Estimates for ideal, clean interfaces

Q: What does surrogate r²SCAN+rVV10 give for the R3̄m KNdTe₂(0001)/P6₃/mmc GaS(0001) interface?
A: The work of separation is 0.23 J m-2.

Task: estimate the surrogate r²SCAN+rVV10 result for the Im3̄m Li(111)/Fm3̄m Ca(111) interface.
Answer: work of separation 0.91 J m-2

Q: What does surrogate r²SCAN+rVV10 give for the Fm3̄m Ag(100)/C2/m TiO(201) interface?
A: The work of separation is 1.69 J m-2.

Q: What does surrogate r²SCAN+rVV10 give for the I4₁/a CaWO₄(112)/P3̄m1 ZrSe₂(0001) interface?
A: The work of separation is 0.29 J m-2.

Q: What does surrogate r²SCAN+rVV10 give for the Fddd TiGe₂(001)/P6₃/mmc Co(0001) interface?
A: The work of separation is 3.83 J m-2.

Task: estimate the surrogate r²SCAN+rVV10 result for R-3m Bi4Se3(0001) on Fm-3m Th(111).
Answer: work of separation 2.08 J m-2

Task: estimate the surrogate r²SCAN+rVV10 result for the 6H SiC(0001)B/Fm3̄m CaTe(100) interface.
Answer: work of separation 1.16 J m-2

Q: What does surrogate r²SCAN+rVV10 give for the P6/mmm NbAu₂(101̄0)/Fd3̄m SrPd₂(110) interface?
A: The work of separation is 3.26 J m-2.